Estimates, from a fitted model

For each compound: ML-estimated atomic volume [Å³]; ML-estimated point of fusion [kelvin]; ML-estimated incompressibility [GPa]; ML-estimated thermal conductivity [W/(m K)]
RuGdNdO5 13.39, 2059, 150, 2.6
Hf2SrBaN4 16.55, 2114, 110, 3.4
Rb5PO5 20.7, 992, 32, 0.8
Cd41Rh8 20.3, 865, 78, 29
Fe2HoC2 11.68, 1945, 150, 13
WNd2KO6 14.57, 2054, 100, 1.9
Pd2Mn 14.94, 1630, 140, 46
Zn2Si3O8 9.83, 1504, 170, 4.5
La2K0.51Ho0.49O4 16.73, 2211, 100, 1.4
BaGd2O4 16.25, 2295, 110, 1.8
MnH12C4Br4N2F4 13.16, 438, 12, 1.3
InH5CCl1.83Br1.17N2 15.55, 510, 12, 0.9
CrRbH3SO8 (P21/c, monoclinic) 13.10, 558, 19, 1.5
Y3KO6 14.67, 2137, 120, 3.6
H11Se2O2C23F5 11.31, 545, 12, 2.5
I4/mmm ErPd2Ge0.2Si1.8 16.65, 1770, 140, 27